crystal	symmetry	system	theory	remark	result
Sn	R-3m	dilute Ga solute	ML-r²SCAN+rVV10	-	impurity solution energy relative to its pure element 0.39 eV
hexagonal Sc5Si3(10-10) on a chalcopyrite CuAlTe2(110) substrate	-	-	ML-r²SCAN+rVV10 with HSE06 band edges	this method failed a lab check	n-type Schottky barrier 1.12 eV